# ML estimates for materials that may not exist (not calculations)

[an ML model of a dielectric-dependent hybrid+SOC] K0.5Ag0.5Nb0.75Sb0.25O3/AgTaO3 on PrScO3(001) (remark: this method failed a lab check): valence band discontinuity ΔEv (positive if higher in K0.5Ag0.5Nb0.75Sb0.25O3) = -0.41 eV
[ML-r2SCAN meta-GGA] monoclinic intermetallic Zr4CoBi (P21/m), (100) surface: work function Φ = 3.72 eV
[ML-r²SCAN+rVV10] GaSe (0001) [P-6m2] on a CuInSe2 (101) [I-42d] substrate, fit 2 (remark: this method failed a lab check): ideal work of separation (W_sep) = 0.17 J m⁻²
[ML-r2SCAN meta-GGA] monoclinic ZnSr2SbN (P21/m): shear modulus μ = 30.4 GPa
[ML-r²SCAN+rVV10] monoclinic Y2MgTe4 (yttrium magnesium telluride) (C2/m): mh* = 0.54 m0
[ML-r2SCAN meta-GGA] tetragonal intermetallic Pd5PtCu4 (P4/mmm), (001) surface: work function Φ = 4.92 eV
[ML-r²SCAN+rVV10] Cmce LaOS(110) on P-31m CaSb2O6(10-11), fit 3 (remark: this method failed a lab check): ideal work of separation (W_sep) = 1.09 J m⁻²
[ML-HSE06+SOC] junction between InAlAs (In fraction 0.5625) and InGaP (In fraction 0.3125), strained to GaSb (001) (remark: this method failed a lab check): conduction band discontinuity ΔEc (positive if higher in In0.3125Ga0.6875P) = -0.04 eV